Task: estimate the ML-r²SCAN with hybrid band edges result for the 4H-SiC/Zr₀.₇Hf₀.₃O₂ interface (remark: a learned potential made the glass; this method failed a lab check).
Answer: electron injection barrier 0.4 eV

Task: estimate the ML-r²SCAN with hybrid band edges result for the WSe₂ monolayer/Hf₀.₆Nb₀.₄O₂.₂ interface (remark: a learned potential made the glass; this method failed a lab check).
Answer: electron injection barrier 0.3 eV

Q: What does ML-r²SCAN with hybrid band edges give for the 4H-SiC/Bi₀.₉Mg₀.₁O₁.₄₅ interface (remark: a learned potential made the glass; this method failed a lab check)?
A: The electron injection barrier is -0.7 eV.

Task: estimate the ML-r²SCAN with hybrid band edges result for the GaN/Ca₀.₅P₀.₅O₁.₅N₀.₁₇ interface (remark: a learned potential made the glass; this method failed a lab check).
Answer: electron injection barrier 3.3 eV

Q: What does ML-r²SCAN with hybrid band edges give for the 4H-SiC/Ti₀.₇Si₀.₃O₁.₇₁N₀.₁₉ interface (remark: a learned potential made the glass; this method failed a lab check)?
A: The electron injection barrier is 0.0 eV.

Q: What does ML-r²SCAN with hybrid band edges give for amorphous Ca2Sc2O5 on 4H-SiC (remark: a learned potential made the glass; this method failed a lab check)?
A: The electron injection barrier is 0.1 eV.

Task: estimate the ML-r²SCAN with hybrid band edges result for the 4H-SiC/Al₀.₅Ho₀.₅O₀.₉₁N₀.₃₉ interface (remark: a learned potential made the glass; this method failed a lab check; 4f levels left out).
Answer: electron injection barrier 0.3 eV

Q: What does ML-r²SCAN with hybrid band edges give for the Ge/Si₀.₆Sc₀.₄O₁.₈ interface (remark: a learned potential made the glass; this method failed a lab check)?
A: The electron injection barrier is 3.7 eV.